Surrogate-model predictions for known or invented materials

## Ca-La-Pd compound Ca$_3$La$_2$Pd$_4$ [No. 14]
ML-r2SCAN results
r.m.s. Fermi speed: 2.88 ×10⁵ m/s

## BaYNi10 [Pmmm]
ML-r2SCAN results
r.m.s. Fermi speed: 3.10 ×10⁵ m/s

## Ta8Si5 [C2/c]
ML-r2SCAN results
r.m.s. Fermi speed: 3.08 ×10⁵ m/s

## Cu$_2$La$_7$BSe$_2$O$_4$ [No. 51]
ML-r2SCAN+rVV10 results
r.m.s. Fermi speed: 2.91 ×10⁵ m/s